These calculated values have been blurred a little, so none is exact

[approximate r2SCAN] InP (F-43m), ruthenium migration by the interstitial mechanism, zinc-blende, charge +1, unpaired electrons: 3 (remark: The search reached its limit of time before it had tried every likely hop, so a lower path is likelier than usual): migration energy (in all three dimensions) = 1.25 eV